Estimates from a network trained on simulations for materials that may not exist (not first-principles results).

ML-HSE06 run on beta-Zr2N2S, interstitial nitrogen (remark: further charges may be stable) finished: (0/-1) defect level above the top of the valence band = 0.72 eV